| compound | space group | theory | longitudinal sound speed [km/s] |
|---|---|---|---|
| intermetallic Ti₄Zn₃RhAu₈ | No. 156 | ML-r2SCAN | 3.86 |
| intermetallic Mg₇In₁₂Ga | No. 148 | ML-r2SCAN | 3.20 |
| magnesium cobalt iridium boride Mg₂CoIr₅B₂ | No. 127 | ML-r2SCAN | 5.24 |
| TlGe₂In | No. 119 | ML-r2SCAN | 3.26 |
| niobium carbide Nb₄C₃ | No. 65 | ML-r2SCAN | 7.74 |
| FeHo₂O₆F₃ | No. 150 | ML-r2SCAN+rVV10 | 5.41 |
| Cr2ThUGe2 | Immm | ML-r2SCAN | 4.10 |
| beryllium gallium telluride BeGa₂Te₂ | No. 119 | ML-r2SCAN+rVV10 | 4.08 |